# Approximate values from a learned model

We ran ML-r²SCAN on Nd4TiO8 in #62 and found that its mean electron effective mass is 3.4 m_e.